None of the values below was calculated or measured; each is a machine-learned estimate of what the named method would yield. Some random noise has been added.

The solute segregation energy (energy with the dopant at its preferred interface site less that with it in the semiconductor) obtained with ML-r2SCAN for an interface between Sc2Pt and Si(001) containing a single O interstitial (remark: an idealized interface) is -2.1 eV.
Density functional theory with ML-r2SCAN puts the segregation energy (negative when the best interface site is more stable than a site inside the semiconductor) for Al at an interstitial site at the boundary between Si(110) and a film of HfN (rock salt) (remark: an idealized interface) at -1.9 eV.
The table lists the ML-r2SCAN best-site segregation energy for the ZrGe2/SiGe(001) interface with substitutional S on the Si site (remark: an idealized interface) as -1.5 eV.
Applied to the Ga-on-Si substitution at the SiGe(001) face beneath a layer of ScAl3 (Cu3Au type) (remark: an idealized interface), ML-r2SCAN gives the interface segregation energy (referenced to the dopant inside the semiconductor, negative if the best interface site attracts it) as about -0.3 eV.
According to ML-r2SCAN, the dopant segregation energy (positive if the dopant prefers the semiconductor interior to every interface site) for the As-on-Ge substitution located at the Ge(110)/HfSi boundary (remark: an idealized interface) equals about -1.4 eV.
In the case of an interstitial H atom at the buried interface of Ni3Sb-covered Si(111) (remark: an idealized interface), the segregation energy per dopant atom from ML-r2SCAN is -0.8 eV.
